Provenance: each value below was estimated by a machine-learned model emulating the named method, and none was calculated or measured. Some random noise has been added.

Evaluating the film-substrate work of separation (including relaxation, with the impurity remaining on the surface where it is more stable) for a layer of Au(001) on a substrate of IrO2(110) with S at 8.8 atoms per nm² sandwiched between them (remark: not checked against measurements) with estimated r²SCAN gives 0.5 J m-2.
Note on a film of Al(111) on B-ended ZrB2(0001) with Cl at a coverage of 0.33 ML at the interface (remark: not checked against measurements): work of adhesion (energy per area to part the interface into relaxed surfaces, leaving the impurity where the energy is lower) with estimated r²SCAN is about 1.6 J m-2.
The estimated r2SCAN+rVV10 functional places the interfacial work of separation (both surfaces relaxed, impurity retained by the one that binds it more strongly) for Ru(0001) on SrF2(110) with 1/2 ML of Al between them (remark: this method failed a lab check: a work of adhesion's change between two substrates) at about 0.7 J m-2.
The estimated r2SCAN+rVV10 data give the work of separation (relaxed, with the impurity staying on whichever surface gives the lower energy) for Co(0001) on quartz-structured SiO2(0001) with 1/2 ML of B trapped beneath the film (remark: this method failed a lab check: a work of adhesion's change between two substrates) as 0.3 J m-2.
In the estimated r²SCAN description of W(110) bonded to CaF2(111) with F at 13.1 atoms per nm² in between (remark: not checked against measurements), the work of separation is about 0.3 J m-2.
In the case of Tl(0001) bonded to PtSi(011) with H impurities at 1.0e15 cm⁻² in between (remark: this method has passed no lab check, and failed one on pairs that react), the interfacial work of separation from estimated r2SCAN+rVV10 is 0.6 J m-2.
The value we adopt for the estimated r²SCAN relaxed separation work of the Sb(0001)/B-ended ScB2(11-21) junction incorporating Ti at an areal density of 9.5 nm^-2 (remark: not checked against measurements) is about 2.4 J m-2.
Modelling a layer of Sb(0001) on a substrate of Sr-ended SrMoO3(001) with H at 2.4 atoms per nm² sandwiched between them (remark: not checked against measurements) with estimated r²SCAN, one finds that the relaxed work of adhesion is 0.6 J m-2.
